Estimated by a model fitted to DFT

At the ML-r2SCAN+rVV10 level, a cubic PtAl(100)/1T-PtTe2(0001) stack shows an interfacial work of separation of 1.2 J m-2.
According to ML-r2SCAN+rVV10, a fcc Pd(110)/orthorhombic Sc2Te3(001) stack (remark: this method failed a lab check: work of separation) has an interfacial work of separation of 2.1 J m-2.